Learned estimates of DFT results:

Compound & Functional & Remark & Electron Schottky barrier [eV] \\
\hline
monolayer PtTe2 on Cu3Au(111) & ML-r²SCAN+rVV10 with HSE06 band edges & this method failed a lab check & 0.8 \\